Surrogate-model predictions for possibly hypothetical materials (not first-principles results)

ML-r²SCAN run on a-Zr56Si21Cu17Ta6 (remark: a learned potential made the glass; the modulus is about 15% above a fully relaxed glass's) finished: Young's modulus = 107 GPa
ML-r²SCAN+rVV10 run on amorphous La60P25Ta15 oxide (remark: a learned potential made the glass) finished: Young's modulus = 72 GPa
ML-r²SCAN run on a-Fe80P16Hf4 (remark: a learned potential made the glass; the modulus is about 15% above a fully relaxed glass's) finished: Young's modulus = 145 GPa
ML-r²SCAN+rVV10 run on non-crystalline Si0.88Y0.12O0.7N0.82 (remark: a learned potential made the glass) finished: Young's modulus = 158 GPa
ML-r²SCAN+rVV10 run on a-Ga53Co39Lu8 (remark: a learned potential made the glass) finished: Young's modulus = 108 GPa
ML-r²SCAN+rVV10 run on non-crystalline Te47Ge24In17S12 (remark: a learned potential made the glass) finished: Young's modulus = 27.2 GPa
ML-r²SCAN+rVV10 run on non-crystalline Ga49Sb33S18 (remark: a learned potential made the glass) finished: Young's modulus = 55 GPa
ML-r²SCAN+rVV10 run on non-crystalline Sb55Te32Se13 (remark: a learned potential made the glass) finished: Young's modulus = 23.7 GPa
ML-r²SCAN+rVV10 run on amorphous Ni77Hf23 oxide (remark: a learned potential made the glass) finished: Young's modulus = 117 GPa
ML-r²SCAN+rVV10 run on non-crystalline WO3-doped Ta2O5 (23 mol% WO3) (remark: a learned potential made the glass) finished: Young's modulus = 81 GPa
ML-r²SCAN+rVV10 run on non-crystalline Se46Ge35Ga19 (remark: a learned potential made the glass) finished: Young's modulus = 41.9 GPa
ML-r²SCAN run on a-Ni74Fe19Ga7 (remark: a learned potential made the glass; the modulus is about 15% above a fully relaxed glass's) finished: Young's modulus = 128 GPa